# Estimates from a network trained on simulations for real and hypothetical materials (not simulated directly)

We ran ML-HSE06 hybrid DFT on Pb1 Ru1 S4 (No. 14) and found that its estimated band gap is 0.95 eV.